Estimates for ideal, clean interfaces

Compound & Functional & Remark & Work of separation [J/m^2] \\
\hline
cubic SrS(100)/cubic NiO(100) stack & ML-r²SCAN+rVV10 & - & 0.74 \\
hexagonal Dy(10-10)/orthorhombic ZrGe(010) stack & ML-r²SCAN+rVV10 & - & 2.58 \\
tetragonal TiGa3(101)/tetragonal HfO2(101) stack & ML-r²SCAN+rVV10 & this method failed a lab check: work of separation & 0.99 \\
cubic LaH2(111)/tetragonal Sn(101) stack & ML-r²SCAN+rVV10 & - & 1.47 \\
Ni(111) bonded to MoB2(01−12) (rhombohedral MoB2 type) & ML-r²SCAN+rVV10 & this method has passed no lab check, and failed one on pairs that react & 3.88 \\
P63/mmc Ta3AlC2(0001) on F-43m CdS(111)A & ML-r²SCAN+rVV10 & this method failed a lab check: work of separation & 2.51 \\
hexagonal CaIn2P2(0001)/rhombohedral Al2O3(0001) stack & ML-r²SCAN+rVV10 & - & 0.91 \\
cubic HfW2(100)/cubic NbO(100) stack & ML-r²SCAN+rVV10 & - & 4.22 \\
cubic AlSb(100)/rhombohedral Ca2AsI(10-14) stack & ML-r²SCAN+rVV10 & - & 1.04 \\
Na(110) on Al-ended Ti3AlC2(0001) (312 MAX structure) & ML-r²SCAN+rVV10 & this method has passed no lab check, and failed one on pairs that react & 1.04 \\
orthorhombic HfTe5(010)/orthorhombic BaZnOS(011) stack & ML-r²SCAN+rVV10 & this method failed a lab check: work of separation & 0.38 \\
tetragonal TaAs(001)/orthorhombic SrSi6N8(100) stack & ML-r²SCAN+rVV10 & this method failed a lab check: work of separation & 3.68 \\
cubic Ni3Si(100)/hexagonal TaGe2(10-10) stack & ML-r²SCAN+rVV10 & - & 4.09 \\
cubic TiRu(110)/cubic AcH2(110) stack & ML-r²SCAN+rVV10 & - & 2.3 \\
I4/mmm Dy2O2Te(101) on R-3m NiCl2(0001) & ML-r²SCAN+rVV10 & - & 0.44 \\
tetragonal Hf3Si2(100)/hexagonal Pd2Ge(10-10) stack & ML-r²SCAN+rVV10 & - & 4.38 \\